Crystal; Symmetry; Method; Result
V₂Fe₄PbO₁₂; No. 160; ML-r²SCAN+U shifted to the HSE06 gap; theoretical maximum power conversion efficiency of a 0.5 μm thick solar cell from direct absorption 2.3 %
ScF3; Pnma; ML-DFT-r2SCAN; bulk modulus under hydrostatic loading 44 GPa
Mn₂LaCaGe₂; No. 99; ML-DFT-r2SCAN; elastic tensor component C11 126 GPa
La₁₀CrAs₄Ir₄Rh₂; No. 8; ML-DFT-r2SCAN; 550 nm reflectance 44.1 %
AgSb₂O₆; No. 12; ML-PBEsol+U; total infrared absorption intensity 6546 km/mol
NiPt₄; No. 87; ML-DFT-r2SCAN; magnitude of the spin polarisation P at the Fermi energy 36.5 %
YNi2In2; P4/nmm; ML-DFT-r2SCAN; 550 nm reflectance 51.1 %
Al₂AcN₃; No. 164; ML-DFT-r2SCAN; magnetic moment per atom 0.000 μB per atom